Values estimated by a neural network for real and hypothetical materials (not calculations)

Calculations on the In–Zn antisite pair in InNi2Zn in Fm-3m (charge: 0) with ML-r2SCAN yield an energy required to interchange two atoms on nearby lattice sites of 0.10 eV.
Calculations on 3C-Ag(110) deposited on rhombohedral GeSb2Te4(0001) with ML-r2SCAN+rVV10 with HSE06 band edges (remark: this method failed a lab check) yield a ΦBn of -0.15 eV.
Calculations on TiIr in contact with GaSb(110) with ML-r2SCAN with HSE06 band edges (remark: this method failed a lab check) yield a ΦBn of 0.26 eV.
Calculations on glassy Ga0.35Si0.12Se0.53 with ML-r2SCAN+D3 (remark: a learned potential made the glass) yield a form. energy of -0.49 eV atom⁻¹.